Rough figures, taken from calculations and perturbed at random

At the approximate hybrid DFT (HSE06) level, a complex of the hydrogen interstitial and a vacancy on the silicon sublattice in zircon-type HfSiO4 (remark: the host may rearrange around v_Si–H_i(+1); v_Si(0) can rearrange into a lower defect; v_Si can rearrange into a lower defect) shows a binding energy (positive if they attract) (v_Si(0) + H_i(+1) → v_Si–H_i(+1)) of 2.77 eV.

At the approximate hybrid DFT (HSE06) level, Cl on O's site next to interstitial O in monoclinic ZrO2 in P21/c (remark: Cl_O–O_i(+5) has rearranged away from the named sites; the host may rearrange around Cl_O–O_i(+5); Cl_O–O_i(+5) may not be converged; Cl_O–O_i(+3) has rearranged away from the named sites) shows a transition level above valence band (+5/+3) of 0.48 eV.

At the approximate hybrid DFT (HSE06) level, a complex of the oxygen interstitial and silicon on the nitrogen site in beta-Si3N4 (remark: Si_N–O_i(+3) can rearrange into a lower defect; the host may rearrange around Si_N–O_i(+3); Si_N–O_i(+1) can rearrange into a lower defect; the host may rearrange around Si_N–O_i(+1); Si_N–O_i can rearrange into a lower defect) shows a transition level above valence band (+3/+1) of 0.76 eV.

At the approximate hybrid DFT (HSE06) level, a complex of interstitial oxygen and silicon incorporated on the yttrium sublattice in C-type Y2O3 (remark: the host may rearrange around Si_Y–O_i(+3)) shows a transition level above valence band (+3/+1) of 0.93 eV.

According to approximate hybrid DFT (HSE06), a complex of interstitial nitrogen and interstitial nitrogen in Al1 N1 (remark: the host may rearrange around N_i–N_i(-4); N_i–N_i(-4) may not be converged) has a binding energy (positive if they attract) (Fermi level at the conduction band's bottom) of -1.2 eV.

At the approximate hybrid DFT (HSE06) level, a complex of nitrogen incorporated on the oxygen sublattice and hafnium incorporated on the indium sublattice in bixbyite In2O3 in No. 206 shows a binding energy (positive if they attract) (between neutral defects) of 1.06 eV.

At the approximate hybrid DFT (HSE06) level, a complex of zirconium incorporated on the hafnium sublattice and lanthanum incorporated on the hafnium sublattice in m-HfO2 shows a transition level above valence band (+1/0) of 0.34 eV.

According to approximate DFT (r2SCAN), migration of the nickel interstitial in orthorhombic YF3 (q = 0) has a migration barrier (along [0 1 0]) of 0.6 eV.

According to approximate hybrid DFT (HSE06), carbon incorporated on the aluminum sublattice in alpha-Al2O3 has a transition level above valence band (0/-1) of 5.14 eV.

According to approximate hybrid DFT (HSE06), a vacancy of Si next to interstitial H in 4H-SiC in P63mc (remark: v_Si–H_i can rearrange into a lower defect; v_Si can rearrange into a lower defect) has a binding energy (positive if they attract) (between neutral defects) of 5.19 eV.

At the approximate hybrid DFT (HSE06) level, a complex of boron on the nitrogen site and boron on the nitrogen site in h-BN in No. 194 (remark: B_N(+1) may not be converged) shows a binding energy (positive if they attract) (B_N(0) + B_N(+1) → B_N–B_N(+1)) of 3.55 eV.

According to approximate hybrid DFT (HSE06), Al on Ga's site next to Fe on Ga's site in beta-Ga2O3 in C2/m has a transition level above valence band (+1/0) of 0.82 eV.

According to approximate hybrid DFT (HSE06), a complex of nitrogen incorporated on the oxygen sublattice and aluminum incorporated on the scandium sublattice in cubic Sc2O3 has a binding energy (positive if they attract) (Al_Sc(0) + N_O(+4) → Al_Sc–N_O(+4)) of 0.85 eV.

According to approximate hybrid DFT (HSE06), a complex of zinc incorporated on the gallium sublattice and iron incorporated on the gallium sublattice in Ga1 N1 has a binding energy (positive if they attract) (Fermi level at mid-gap) of -0.15 eV.

At the approximate hybrid DFT (HSE06) level, N migration by the interstitial mechanism in ZnSe in F-43m (zinc-blende, charge 0, unpaired electrons: 1) shows a migration barrier (in all three dimensions) of 1.29 eV.

At the approximate hybrid DFT (HSE06) level, migration of the antimony interstitial in rutile GeO2 (q = +5) shows a migration barrier (along [0 1 0]) of 2.18 eV.

At the approximate DFT (r2SCAN) level, migration of the vanadium interstitial in bulk 2H-WS2 (q = +2, unpaired electrons: 3) (remark: r2SCAN's barrier changed by -0.15 eV from the smaller supercell to the larger, so it may not be converged in the cell's size) shows a migration barrier (within the (0 0 1) plane) of 1.45 eV.

At the approximate hybrid DFT (HSE06) level, a complex of the fluorine interstitial and carbon incorporated on the silicon sublattice in α-quartz SiO2 (remark: some electrons of C_Si–F_i(-3) may be the host's own; C_Si–F_i(-3) may not be converged; C_Si–F_i can rearrange into a lower defect) shows a transition level above valence band (-2/-3) of 7.22 eV.

According to approximate hybrid DFT (HSE06), a complex of a substitutional nitrogen impurity and a substitutional carbon impurity in Ge has a transition level below conduction band (-1/-2) of -0.03 eV.

At the approximate hybrid DFT (HSE06) level, a complex of the hydrogen interstitial and a vacancy on the gallium sublattice in As1 Ga1 (remark: v_Ga–H_i can rearrange into a lower defect; v_Ga can rearrange into a lower defect) shows a binding energy (positive if they attract) (v_Ga(-2) + H_i(+1) → v_Ga–H_i(-1)) of 2.41 eV.

At the approximate hybrid DFT (HSE06) level, Be on C's site next to P on C's site in C in Fd-3m shows a binding energy (positive if they attract) (Be_C(-1) + P_C(+1) → Be_C–P_C(0)) of 1.47 eV.

According to approximate hybrid DFT (HSE06), a complex of a vacancy on the oxygen sublattice and tin incorporated on the gallium sublattice in Ga1 In1 O4 Zn1 in No. 10 (ordered alloy phase) has a binding energy (positive if they attract) (Fermi level at the conduction band's bottom) of 1.53 eV.

At the approximate hybrid DFT (HSE06) level, a titanium–oxygen divacancy in anatase TiO2 (remark: the host may rearrange around v_O–v_Ti(+2); a lower state of v_O–v_Ti(+2) may be missing; the host may rearrange around v_O–v_Ti(+1)) shows a transition level above valence band (+2/+1) of 1.15 eV.

According to approximate DFT (r2SCAN), migration of the chlorine interstitial in In1 P1 (q = -1) has a migration barrier (in all three dimensions) of 1.15 eV.